Calculated results with some random noise added

Formula; Space group; Case; Theory; Remark; Result
3C-SiC; -; substitutional nitrogen impurity at the carbon site adjacent to a substitutional boron impurity at the silicon site; approximate HSE06 hybrid DFT; -; pair binding energy (Fermi level at the conduction band minimum, energy cost of separating the pair) 0.6 eV
MgO; Fm-3m; N on O's site next to Na on Mg's site; approximate HSE06 hybrid DFT; -; pair binding energy ((N_O–Na_Mg)²⁻ from N_O⁻ + Na_Mg⁻, energy cost of separating the pair) -0.99 eV
monoclinic ordered Hf₀.₅Zr₀.₅O₂; Pc; substitutional silicon impurity at the hafnium site adjacent to a substitutional gallium impurity at the hafnium site, atomically ordered alloy; approximate HSE06 hybrid DFT; "the host may rearrange around Ga_Hf–Si_Hf(+2); the host may rearrange around Ga_Hf(+1)"; pair binding energy ((Ga_Hf–Si_Hf)²⁺ from Ga_Hf⁺ + Si_Hf⁺, energy cost of separating the pair) 0.49 eV
zincblende GaP; F4̄3m; phosphorus vacancy defect adjacent to a substitutional cadmium impurity at the gallium site; approximate HSE06 hybrid DFT; v_P can rearrange into a lower defect; pair binding energy (Fermi level in the middle of the gap, energy cost of separating the pair) 1.08 eV